Machine-learning estimates, not calculations

| formula | method | remark | result |
|---|---|---|---|
| Cu(001) on WSi2(001) (molybdenum disilicide structure) | ML-predicted r2SCAN+rVV10 | this method has passed no lab check, and failed one on pairs that react | interface separation energy 3.38 J/m2 |
| hexagonal Mg(10-10)/orthorhombic Cu3Al(021) interface | ML-predicted r2SCAN+rVV10 | - | work of separation per unit area 2.03 J/m2 |
| cubic Pd(100)/cubic ErSb(100) interface | ML-predicted r2SCAN+rVV10 | - | work of separation per unit area 3 J/m2 |
| rhombohedral LaCuO3(01-12)/tetragonal Pt2Si(100) interface | ML-predicted r2SCAN+rVV10 | - | work of separation per unit area 2.99 J/m2 |
| Mo(110) coating on calcite-structured CaCO3(10−14) | ML-predicted r2SCAN+rVV10 | this method failed a lab check: a work of adhesion's change between two substrates | interface separation energy 0.99 J/m2 |
| orthorhombic NiSi(001)/tetragonal MoSi2(001) interface | ML-predicted r2SCAN+rVV10 | - | work of separation per unit area 2.91 J/m2 |
| orthorhombic Cu3Sn(100)/TiSi2(010) [Fddd] interface | ML-predicted r2SCAN+rVV10 | - | work of separation per unit area 2.66 J/m2 |
| cubic PdCu3(100)/tetragonal BaMoO4(001) interface | ML-predicted r2SCAN+rVV10 | this method failed a lab check: work of separation | work of separation per unit area 0.83 J/m2 |